Machine-learning estimates for materials that may not exist (not simulated directly)

crystal	functional	remark	work of separation [J/m²]
Fm-3m SrSe (100)/P6$_3$/mmc WSe$_2$ (0001) interface, fit 2	ML-r²SCAN+rVV10	this method failed a lab check	0.33
Fm-3m Au (111)/F-43m GaP (110) interface	ML-r²SCAN+rVV10	this method failed a lab check	1.33
Ccce AuSn$_4$ (010)/P4$_2$/nmc ZrO$_2$ (100) interface	ML-r²SCAN+rVV10	this method failed a lab check	0.70
Fm-3m NbC (100)/Fm-3m ScAs (100) interface	ML-r²SCAN+rVV10	this method failed a lab check	1.26
I4mm BaSrTi$_2$O$_6$ (100) [perovskite (110)]/I-42d CuGaS$_2$ (101) interface	ML-r²SCAN+rVV10	this method failed a lab check	0.90
P4/mmm TiAlN$_2$ (001) [rock salt (100)]/R3m InSe (0001) interface	ML-r²SCAN+rVV10	this method failed a lab check	0.92
Pmmn Cu$_3$Sn (001)/Cccm SrGa$_2$Te$_4$ (010) interface	ML-r²SCAN+rVV10	this method failed a lab check	0.51
Cmcm LaRh(010) on P213 FeSi(110)	ML-r²SCAN+rVV10	this method failed a lab check	2.75
P31c Ge3N4(10-10) on Fm-3m SrO(100)	ML-r²SCAN+rVV10	this method failed a lab check	1.60
Pnma BiF3(101) on Pm-3m SrTiO3(100)	ML-r²SCAN+rVV10	this method failed a lab check	1.36
Im-3m Fe(110) on P42/mnm SnO2(100)	ML-r²SCAN+rVV10	this method failed a lab check	2.88
Ia-3d Y$_3$Al$_5$O$_{12}$ (110)/Fm-3m ZrC (100) interface	ML-r²SCAN+rVV10	this method failed a lab check	1.75
I4$_1$md NbP (101)/P2$_1$/c TaON (11-1) interface	ML-r²SCAN+rVV10	this method failed a lab check	1.98
Im-3m Ta (100)/C2/m Sb$_2$AsS$_2$ (20-1) interface	ML-r²SCAN+rVV10	this method failed a lab check	3.40
P42/mnm SnO2(110) on Fd-3m Ge(100)	ML-r²SCAN+rVV10	this method failed a lab check	1.64
Fd-3m La2Zr2O7(110) on F-43m NbFeSb(110), fit 2	ML-r²SCAN+rVV10	this method failed a lab check	1.05